Surrogate-model predictions

{"formula": "P4/nmm LaCuOS(102) on I-42d AgInS2(110)", "xc": "surrogate r2SCAN+rVV10", "work of separation per unit area [J/m2]": 0.88}
{"formula": "orthorhombic V3B4(001)/orthorhombic AuSn4(010) interface", "xc": "surrogate r2SCAN+rVV10", "work of separation per unit area [J/m2]": 3.14}
{"formula": "P-6m2 MoP(10-11) on P63/mmc Ru2B3(10-10)", "xc": "surrogate r2SCAN+rVV10", "work of separation per unit area [J/m2]": 4.3}
{"formula": "cubic NbRuSb(100)/trigonal tellurium(10-10) interface", "xc": "surrogate r2SCAN+rVV10", "work of separation per unit area [J/m2]": 1.87}
{"formula": "cubic MgPd(110)/CaF2-type nickel disilicide (110) interface", "xc": "surrogate r2SCAN+rVV10", "work of separation per unit area [J/m2]": 2.53}
{"formula": "Al3Sc(111)/molybdenum monocarbide (10−10) interface", "xc": "surrogate r2SCAN+rVV10", "remark": "this method has passed no lab check, and failed one on pairs that react", "interface separation energy [J/m2]": 3.64}
{"formula": "Pm-3m TiIr3(111) on Pm-3m YbPd(111)", "xc": "surrogate r2SCAN+rVV10", "work of separation per unit area [J/m2]": 3.18}
{"formula": "face-centered cubic silver(111)/L12 ScRh3(111) interface", "xc": "surrogate r2SCAN+rVV10", "work of separation per unit area [J/m2]": 3.04}
{"formula": "cubic Sc3InN(100)/α-Al(110) interface", "xc": "surrogate r2SCAN+rVV10", "work of separation per unit area [J/m2]": 2.07}
{"formula": "monoclinic CuAl(10-1)/rhombohedral nickel subsulfide (10-11) interface", "xc": "surrogate r2SCAN+rVV10", "work of separation per unit area [J/m2]": 1.9}
{"formula": "cubic ScPt(110)/cubic trivanadium silicide (110) interface", "xc": "surrogate r2SCAN+rVV10", "work of separation per unit area [J/m2]": 3.75}
{"formula": "tetragonal Ca4As2O(001)/tetragonal HgCdTe2(100) [zincblende (110)] interface", "xc": "surrogate r2SCAN+rVV10", "work of separation per unit area [J/m2]": 0.71}
{"formula": "monoclinic hafnium tritelluride (001)/rutile-type cobalt(II) fluoride (100) interface", "xc": "surrogate r2SCAN+rVV10", "remark": "this method failed a lab check: work of separation", "work of separation per unit area [J/m2]": 0.28}
{"formula": "D0a Cu3Al(100)/cubic TbHg(110) interface", "xc": "surrogate r2SCAN+rVV10", "work of separation per unit area [J/m2]": 2.44}
{"formula": "body-centered cubic lithium(100)/titanium disilicide (001) (Cmcm) interface", "xc": "surrogate r2SCAN+rVV10", "work of separation per unit area [J/m2]": 1.77}
{"formula": "I-42d CuAlS2(110) on F-43m CdSe(100)", "xc": "surrogate r2SCAN+rVV10", "work of separation per unit area [J/m2]": 0.67}